Calculated results with some random noise added

| compound | space group | case | method | result |
|---|---|---|---|---|
| monoclinic HfO2 | - | calcium substituting for hafnium neighboring niobium substituting for hafnium | approximate HSE06 | binding energy (positive if they attract) (Ca_Hf(-2) + Nb_Hf(-1) → Ca_Hf–Nb_Hf(-3)) -0.67 eV |
| theta-Al2O3 | - | fluorine substituting for oxygen neighboring the hydrogen interstitial | approximate HSE06 | binding energy (positive if they attract) (F_O(+1) + H_i(+1) → F_O–H_i(+2)) 0.03 eV |
| ZrHfO4 | Pc | tungsten substituting for hafnium neighboring yttrium substituting for hafnium, ordered alloy structure | approximate HSE06 | binding energy (positive if they attract) (W_Hf(+2) + Y_Hf(-1) → W_Hf–Y_Hf(+1)) 0.81 eV |
| 2H-MoS2 | P63/mmc | Cl on S's site next to P on S's site | approximate HSE06 | binding energy (positive if they attract) (between neutral defects) 1.26 eV |